Surrogate-model predictions for possibly hypothetical materials (not first-principles results)

Formula & Space group & Case & Functional & Remark & Result \\
\hline
FrCsY2Ag4Cl12 & P-1 & - & ML-r2SCAN+rVV10 & - & valence band DOS mass 5.4 mₑ \\
Mg3Mn2Zn2NiB & P-62m & - & ML-r2SCAN & - & interband ε_2 averaged over 800–2500 nm 44.5 \\
In4Ru3Al & R-3m & - & ML-r2SCAN & - & ρλ product along the least favorable axis 27.3 ×10⁻¹⁶ Ω m² \\
InGaO3 & R-3 & Cl_O, in the growth regime where the defect forms most readily & ML-r2SCAN with HSE06 band edges & further charges may be stable & E_f(q = +1, E_F = E_VBM) -0.89 eV \\